Neural-network predictions for materials that may not exist (not first-principles results)

At the ML-r2SCAN level, Li7Mg9Cu3P2S18 (R3m) (remark: without LO-TO splitting) shows a highest Γ-point phonon frequency of 514 cm-1.
At the ML-r²SCAN+rVV10 level, BL HfHCl (remark: this method failed a lab check) shows a W_sep of 0.281 J/m2.
At the ML-r²SCAN+rVV10 level, SnY3SbTe (P2/m, #10) shows a plasma frequency of 2.45 eV.
At the ML-r²SCAN+rVV10 level, Fm-3m ScSb(100) on Pm-3m ThTe(110) (remark: this method failed a lab check) shows an ideal work of separation of 1.23 J/m2.
At the ML-r²SCAN+rVV10 level, Cs2AgScBr6 (Fm-3m) shows a hole eff. mass of 1.01 m_e.
At the ML-r2SCAN level, Hf11FeS24 (Pbca, #61) shows a predicted electronic band gap of 0.05 eV.
According to ML-r2SCAN, the (110) facet of GaCr2Li (Fm-3m, #225) has a carbon adsorption energy calculated with the r²SCAN functional of 1.74 eV.
According to ML-r²SCAN+rVV10, P2Te3 (C2/m, #12) has an E_form of 0.12 eV atom⁻¹.
At the ML-r²SCAN+rVV10 level, the (0001) facet of Rh6NdSb4 (P-6m2, #187) shows an E_surf of 1.60 J/m2.
At the ML-HSE06 + spin-orbit coupling level, the interface of CdTe0.3125S0.6875 with Al0.6875Ga0.3125As0.4375Sb0.5625 on GaP0.25Sb0.75(110) (remark: this method failed a lab check) shows a VBO (CdS0.6875Te0.3125 relative to Al0.6875Ga0.3125As0.4375Sb0.5625) of -0.77 eV.
According to an ML model of the study of a defect (r²SCAN, against HSE06's band edges), a Si antisite on the S site in MgAg2SiTeS3 (Cm, #8) (remark: further charges may be stable) has a ΔHf of the defect at EF = E_VBM + Eg/2 in its most favorable growth limit of 2.86 eV.
According to ML-r2SCAN, a GaTa electrode on a-Al2O3 (remark: a learned potential made the glass) has an unrelaxed Wad of 0.91 J/m2.
According to ML-r2SCAN, FePbIO6 (P312, #149) has an average electron effective mass of 3.4 m_e.
According to ML-r²SCAN+rVV10, CuTiO2(TeO3) (P212121) has an average electron effective mass of 8.4 m_e.
According to ML-r²SCAN+rVV10, the Cu3Au(111)/rutile-type IrO2(100) interface (remark: this method failed a lab check) has an ideal work of separation of 2.34 J/m2.
At the ML-r2SCAN level, Rb2NaAgO2 (P3m1) shows an ε(0) of 7.7.